Rough figures, taken from calculations and perturbed at random

Formula, Symmetry, Case, Functional, Result
polar orthorhombic HfO2, -, nearest-neighbour pair of interstitial H and a single H interstitial, approximate HSE06, neutral-state association energy 2.7 eV
wurtzite GaN, P63mc, Be_Ga-Sn_Ga complex, approximate HSE06, binding energy (positive if they attract) (Be_Ga(-1) + Sn_Ga(+1) → Be_Ga–Sn_Ga(0)) 0.6 eV